Rough figures, taken from calculations and perturbed at random

Compound, Symmetry, Case, Theory, Remark, Result
monoclinic ZrO2, P21/c, interstitial F next to interstitial H, approximate HSE06, F_i–H_i can rearrange into a lower defect, (1+/0) defect level above the top of the valence band 0.97 eV
Si, -, P-P pair (P_{Si}–P_{Si}), approximate HSE06, -, (2+/1+) defect level above the top of the valence band 0.34 eV
GaN, -, H-H pair (Hᵢ–Hᵢ), approximate HSE06, -, (2+/0) defect level above the top of the valence band 1.38 eV
zircon-type HfSiO₄, -, La-Si pair (La_{Hf}–Si_{Hf}), approximate HSE06, -, acceptor ionization energy (0/1-) 1.1 eV
baddeleyite-type HfO₂, -, Nb-S pair (Nb_{Hf}–S_{O}), approximate HSE06, a level of Nb_Hf–S_O may be missing, (3+/1+) defect level above the top of the valence band 1.96 eV
alpha-Al2O3, R-3c, vacancy of Al next to a vacancy of O, approximate HSE06, -, (1+/0) defect level above the top of the valence band 0.69 eV
C-type Y₂O₃, -, Al-H pair (Al_{Y}–Hᵢ), approximate HSE06, -, (1+/1-) defect level above the top of the valence band 4.04 eV
C, Fd-3m, Si on C's site next to interstitial H, approximate HSE06, Si_C–H_i(0) is lower with its parts further apart, acceptor ionization energy (0/1-) 3.6 eV